SrAs2O6 (P-31m), (0001) surface | ML-r²SCAN+rVV10 | surface energy: 1.2 J/m²
CoCu2 (No. 63), (010)-oriented surface | ML-DFT-r2SCAN | surface energy: 1.8 J/m²
Ag4In4(TeO4)(SeO4)7 (No. 8), (201)-oriented surface | ML-DFT-r2SCAN | surface energy: 0.4 J/m²
Cs2KLaBr6 (No. 14), (102)-oriented surface | ML-r²SCAN+rVV10 | surface energy: 0.2 J/m²